Surrogate-model predictions

Task: estimate the ML-r2SCAN+rVV10 result for an Al(110)/TiNiSn(110) junction (remark: this method failed a lab check: work of separation).
Answer: work of separation W_sep 2.79 J/m²

Q: What does ML-r2SCAN+rVV10 give for a MgV2O6(001)/PdF4(100) junction?
A: The work of separation W_sep is 0.74 J/m².

Q: What does ML-r2SCAN+rVV10 give for an InTaO4(010)/ScTaO4(010) junction?
A: The work of separation W_sep is 2.26 J/m².

Q: What does ML-r2SCAN+rVV10 give for a Ga2AsP(100) [zincblende (110)]/hexagonal GaN(11-20) junction?
A: The work of separation W_sep is 1.47 J/m².

Task: estimate the ML-r2SCAN+rVV10 result for a HfMo2(110)/TiRu(110) junction.
Answer: work of separation W_sep 5.06 J/m²

Q: What does ML-r2SCAN+rVV10 give for a Nb3Te(110)/TiIr3(110) junction?
A: The work of separation W_sep is 6.18 J/m².

Task: estimate the ML-r2SCAN+rVV10 result for a Mo(110)/TaNi2(112) junction.
Answer: work of separation W_sep 5.06 J/m²

Q: What does ML-r2SCAN+rVV10 give for a PbS(100)/tetragonal GeO2(110) junction?
A: The work of separation W_sep is 0.48 J/m².

Q: What does ML-r2SCAN+rVV10 give for a LaPd3(100)/ZnAl2Te4(100) junction (remark: this method failed a lab check: work of separation)?
A: The work of separation W_sep is 1.75 J/m².

Q: What does ML-r2SCAN+rVV10 give for a Nb3Se4(11-20)/YZn(100) junction?
A: The work of separation W_sep is 2.11 J/m².

Task: estimate the ML-r2SCAN+rVV10 result for a CoAl(110)/Mg(0001) junction.
Answer: work of separation W_sep 2.32 J/m²

Task: estimate the ML-r2SCAN+rVV10 result for Cmce Ba5Sb4(100) on P-4m2 InGaSb2(001) [zincblende (100)].
Answer: work of separation W_sep 1.04 J/m²

Q: What does ML-r2SCAN+rVV10 give for a RuAl(110)/Cu2CdSiSe4(010) junction (remark: this method failed a lab check: work of separation)?
A: The work of separation W_sep is 1.49 J/m².

Q: What does ML-r2SCAN+rVV10 give for a CoSn2(101)/Y5Si3(10-10) junction?
A: The work of separation W_sep is 2.42 J/m².

Q: What does ML-r2SCAN+rVV10 give for a β-W(100)/NbC(100) junction?
A: The work of separation W_sep is 4.11 J/m².

Q: What does ML-r2SCAN+rVV10 give for a TiTc(100)/Sb2Te2Se(0001) junction (remark: this method failed a lab check: work of separation)?
A: The work of separation W_sep is 2.02 J/m².

Q: What does ML-r2SCAN+rVV10 give for a PbZrO3(001)/TlBr(110) junction?
A: The work of separation W_sep is 0.6 J/m².

Task: estimate the ML-r2SCAN+rVV10 result for a CuGaTe2(110)/SiC(110) (F-43m) junction.
Answer: work of separation W_sep 1.47 J/m²

Q: What does ML-r2SCAN+rVV10 give for an AlTi4N3(0001)/MgMoN2(0001) junction (remark: this method failed a lab check: work of separation)?
A: The work of separation W_sep is 2.41 J/m².

Q: What does ML-r2SCAN+rVV10 give for a Cu6Sn5(110)/TiC(100) junction?
A: The work of separation W_sep is 1.99 J/m².

Q: What does ML-r2SCAN+rVV10 give for I-42d AgGaTe2(101) on F-43m ScPdSb(110)?
A: The work of separation W_sep is 1.2 J/m².

Task: estimate the ML-r2SCAN+rVV10 result for a WC(10-10)/tetragonal MoO2(100) junction.
Answer: work of separation W_sep 1.49 J/m²

Q: What does ML-r2SCAN+rVV10 give for a Co2AlSi2(01-11)/ZrSi(001) junction?
A: The work of separation W_sep is 2.72 J/m².

Task: estimate the ML-r2SCAN+rVV10 result for F-43m GaAs(100) on Pnma LaScO3(001).
Answer: work of separation W_sep 1.14 J/m²

Q: What does ML-r2SCAN+rVV10 give for P-3m1 Ta2C(01-11) on C2/m ZnV2O6(201) (remark: this method failed a lab check: work of separation)?
A: The work of separation W_sep is 2.61 J/m².

Q: What does ML-r2SCAN+rVV10 give for a Bi(01-12)/LaRh2(110) junction?
A: The work of separation W_sep is 2.2 J/m².

Q: What does ML-r2SCAN+rVV10 give for a V3B4(112)/MgO2H2(0001) junction (remark: this method failed a lab check: work of separation)?
A: The work of separation W_sep is 0.45 J/m².

Task: estimate the ML-r2SCAN+rVV10 result for a Nb3B4(001)/CuAl(10-1) junction.
Answer: work of separation W_sep 3.75 J/m²

Q: What does ML-r2SCAN+rVV10 give for Pm-3m MgPd(110) on P42/mnm RuO2(110)?
A: The work of separation W_sep is 2.48 J/m².

Task: estimate the ML-r2SCAN+rVV10 result for Pm-3m ScPt(110) on P63mc ZnO(10-10) (remark: this method failed a lab check: work of separation).
Answer: work of separation W_sep 2.03 J/m²

Task: estimate the ML-r2SCAN+rVV10 result for Fm-3m NbC(100) on Pm-3n Mo3Si(100).
Answer: work of separation W_sep 2.69 J/m²

Task: estimate the ML-r2SCAN+rVV10 result for P6/mmm YSi2(10-10) on P63/mmc CrSb(10-10).
Answer: work of separation W_sep 1.5 J/m²